Machine-learning estimates, not calculations

formula & system & theory & binding energy of the complex formed via Mo_In(+2) + Ti_In(+1) → Mo_In–Ti_In(+3) [eV] \\
\hline
bixbyite In2O3 & substitutional Mo on the In site and Ti substituting for In side by side & ML-predicted HSE06 & -0.54 \\